# Output of a DFT surrogate for possibly hypothetical materials

With ML-r2SCAN meta-GGA, we obtain for the (10-2) face of ordered W0.5Mo1.5N3 (P21/m, no. 11) a work function φ of 4.99 eV.
Calculations on P4/nmm BaHCl(001) on I41/a SrWO4(112) with ML-r2SCAN+rVV10 (remark: this method failed a lab check) yield an ideal work of separation (W_sep) of 0.58 J m⁻².